Learned estimates of DFT results for materials that may not exist (not calculations):

Cu alloyed with Ge (T = 550 K)
functional: ML-r²SCAN
ΔG_seg at grain boundaries: -0.4 eV

K2AsP (P212121, orthorhombic)
functional: ML-r2SCAN+rVV10
remark: without LO-TO splitting
highest Γ-point phonon frequency: 359 cm⁻¹

C17H8Br2O3 (C2/c)
functional: ML-r2SCAN+U
remark: without LO-TO splitting
highest Γ-point phonon frequency: 3014 cm⁻¹

interface between CrSi and Si(111), with As segregated at the interface
functional: ML-r²SCAN
interface energy: 1.2 J/m^2

amorphous Ge0.93Si0.07
functional: ML-HSE06
remark: a learned potential made the glass
estimated band gap excluding tail states: 1.6 eV

W(110) on SnO(001) (litharge structure)
functional: ML-r2SCAN+rVV10 with HSE06 band edges
φBn: -0.1 eV

junction between β-Ga2O3 and β-AlInxGa1−xO3 (x = 0.25), (−201) orientation, at the in-plane lattice constant of β-AlGaO3
functional: an ML model of a dielectric-dependent hybrid + spin-orbit coupling
remark: this method failed a lab check
conduction band offset Ec(β-AlIn0.25Ga0.75O3) − Ec(β-Ga2O3): 0.6 eV

junction between β-Ga2S3 and β-AlxIn1−xGaO3 (x = 0.5), (010) orientation, at the in-plane lattice constant of β-Al0.5In0.5GaO3
functional: an ML model of a dielectric-dependent hybrid + spin-orbit coupling
remark: this method failed a lab check
conduction band offset Ec(β-Al0.5In0.5GaO3) − Ec(β-Ga2S3): 0.0 eV

Sr5P8 (C2/m, monoclinic), C substituting for P (CP)
functional: ML-r2SCAN+rVV10 with HSE06 band edges
remark: further charges may be stable
acceptor level (0/-) above Ev: 0.7 eV

Ca2Fe2TaN5 (Cmc21, orthorhombic)
functional: ML-HSE06
high-frequency dielectric constant: 7.0

amorphous W0.79Ti0.11Hf0.1
functional: ML-r²SCAN
remark: a learned potential made the glass
formation energy per atom (E_form): 0.3 eV per atom

Ag2MgGeO4 (I-4), Ga on Ge's site
functional: ML-r2SCAN with HSE06 band edges
remark: further charges may be stable
acceptor level (0/-) above Ev: 1.2 eV

amorphous Si0.25Te0.23S0.52
functional: ML-r²SCAN
remark: a learned potential made the glass
zero-frequency dielectric constant: 7.3

Ag(111) on AlN(11−20) (wurtzite structure)
functional: ML-r2SCAN+rVV10 with HSE06 band edges
φBn: 3.0 eV

amorphous Nb0.45Ni0.05N0.15H0.35 (1.956 g/cc)
functional: ML-r2SCAN+rVV10
remark: a learned potential made the glass
formation energy per atom (E_form): -0.4 eV per atom

largely disordered Sr3Nb on top of HfO2
functional: ML-r²SCAN
remark: a learned potential made the glass
work per unit area to separate the interface without relaxation: 3.1 J/m^2

amorphous SiLaOxNy (Si:La = 87:13, O:N = 60:40)
functional: ML-r²SCAN
remark: a learned potential made the glass
zero-frequency dielectric constant: 8

ZnInGaO4 (R3m, rhombohedral), Sn substituting for Ga (SnGa)
functional: ML-r2SCAN with HSE06 band edges
remark: further charges may be stable
donor level (+/0) above Ev: 3.0 eV

CuGaAlO4 (P4122, tetragonal)
functional: ML-r²SCAN
G: 88 GPa

Nb, dilute-limit Mn incorporation
functional: ML-r²SCAN
solution energy relative to the elemental solute: 0.2 eV

MgHf2O5 (Cmcm, orthorhombic), Nb substituting for Hf (NbHf)
functional: ML-DD-RSH-CAM
remark: further charges may be stable
donor level (+/0) above Ev: 5.0 eV

Sr2C (R-3m, rhombohedral)
functional: ML-r²SCAN
electrical resistivity at 300 K: 20 uOhm cm

GaAs0.125P0.625Sb0.25/Ge on InP(001)
functional: ML-HSE06 + spin-orbit coupling
remark: this method failed a lab check
conduction band offset Ec(Ge) − Ec(GaAs0.125P0.625Sb0.25): -0.4 eV

SrLaCu4Ni8 (Pmn21, orthorhombic)
functional: ML-r²SCAN
estimated band gap: 0.0 eV